Machine-learning estimates, not calculations

With estimated r2SCAN+rVV10, we obtain for Im-3m Ta(110) on Fd-3m LuRh2(111) a work of separation of 5.24 J/m².
With estimated r2SCAN+rVV10, we obtain for WO3(001) deposited on Cs2ZrCl6(100) a work of separation of 0.15 J/m².
Calculations on Rh(111) deposited on MgAg(100) with estimated r2SCAN+rVV10 yield a work of separation of 3.41 J/m².
With estimated r2SCAN+rVV10, we obtain for TiN(100) deposited on Ba3TiS5(001) (remark: this method failed a lab check: work of separation) a work of separation of 0.72 J/m².
Calculations on WC(10-10) deposited on MgAu(110) with estimated r2SCAN+rVV10 yield a work of separation of 2.35 J/m².
Calculations on Th(100) deposited on TlAgTe(001) with estimated r2SCAN+rVV10 (remark: this method failed a lab check: work of separation) yield a work of separation of 1.71 J/m².
With estimated r2SCAN+rVV10, we obtain for KErTe2(10-11) deposited on SrS(100) a work of separation of 0.33 J/m².
Calculations on KErS2(10-14) deposited on SrAgP(0001) with estimated r2SCAN+rVV10 yield a work of separation of 0.9 J/m².
With estimated r2SCAN+rVV10, we obtain for TaB(010) deposited on PdHg(101) a work of separation of 3.67 J/m².
Calculations on Sr3SnO(100) deposited on LaSeF(0001) with estimated r2SCAN+rVV10 (remark: this method failed a lab check: work of separation) yield a work of separation of 1.1 J/m².
With estimated r2SCAN+rVV10, we obtain for Nb2O5(001) deposited on ZrS2(0001) a work of separation of 0.24 J/m².
With estimated r2SCAN+rVV10, we obtain for Pmn21 WTe2(001) on Pm-3m TbHg(110) a work of separation of 1.19 J/m².
With estimated r2SCAN+rVV10, we obtain for I4/mmm In(110) on Pnma SrZnO2(001) (remark: this method failed a lab check: work of separation) a work of separation of 1.04 J/m².
With estimated r2SCAN+rVV10, we obtain for TiSe2(0001) deposited on NbP(101) a work of separation of 0.89 J/m².
Calculations on Ca(110) deposited on SnWO4(010) with estimated r2SCAN+rVV10 (remark: this method failed a lab check: work of separation) yield a work of separation of 2.58 J/m².
With estimated r2SCAN+rVV10, we obtain for Ru2Si(010) deposited on PdS(110) (remark: this method failed a lab check: work of separation) a work of separation of 2.23 J/m².